Rough figures, taken from calculations and perturbed at random

At the approximate r2SCAN level, the -5 state of In on the Zr site paired with a Zr vacancy in monoclinic ZrO2 (remark: The guest and the vacancy have formal charges of one sign, so they may repel, and be kept together only by the definition) shows a migration energy (along [0 0 1]) of 1.89 eV.
According to approximate HSE06, the Cl interstitial with charge -1 in cubic BN (remark: The final single points moved r2SCAN's barrier by +0.13 eV, so it depends on the k-points, or on which electronic state a run finds; At the highest saddle the closed shell isn't the lowest electronic state; If the spin changes on the way, to 2 unpaired electrons, the barrier in r2SCAN in the smaller cell could be as low as 2.69 eV) has a migration barrier (in all three dimensions) of 2.82 eV.